# Machine-learning estimates for known or invented materials

ML-r²SCAN run on interface between ScCo and O-terminated diamond (001) finished: areal energy density of the interface = -5.93 J m-2
ML-r2SCAN+rVV10 run on amorphous Ge–Te–S (18 at.% Ge, 49 at.% Te and 33 at.% S) (remark: a learned potential made the glass) finished: modulus of elasticity = 17.7 GPa
ML-r²SCAN run on V₂Zr₄C₃ in P4/mmm finished: formation energy = -0.63 eV atom⁻¹
ML-r2SCAN+rVV10 run on LaS (100) [Fm-3m]/SiO₂ (101) [I-42d] (remark: this method failed a lab check) finished: separation work = 2.06 J m-2